{"formula": "In0.25Al0.5625Ga0.1875As0.0625P0.9375/AlAs0.25P0.75 on GaAs0.125P0.875(110)", "xc": "ML-HSE06 + spin-orbit coupling", "remark": "this method failed a lab check", "band offset VBM(In₀.₂₅Al₀.₅₆₂₅Ga₀.₁₈₇₅As₀.₀₆₂₅P₀.₉₃₇₅) − VBM(AlAs₀.₂₅P₀.₇₅) [eV]": 0.22}
{"formula": "Tl₂SmCl₅", "sg": "Pnma, orthorhombic", "xc": "ML-r²SCAN+rVV10", "enthalpy of formation [eV per atom]": -2.03}